Machine-learning estimates, not calculations

## theta-Al2O3, Ca on Al's site next to Se on O's site
ML-HSE06 results
neutral binding energy: 1.58 eV

## monoclinic ZrO2, single Ti atom replacing Zr and a single Ti atom replacing Zr side by side
estimated HSE06 results
energy gain upon Ti_Zr(0) + Ti_Zr(+1) → Ti_Zr–Ti_Zr(+1): 0.17 eV

## polar orthorhombic HfO2 (Pca21), single W atom replacing Hf with an empty Hf lattice site as its nearest neighbour
ML-HSE06 results
binding energy of the -3 complex: 1.13 eV

## monoclinic Ga2O3, complex of S in place of one O atom and an extra, interstitial O atom
ML-HSE06 results
binding energy (positive if they attract) (between neutral defects): 0.58 eV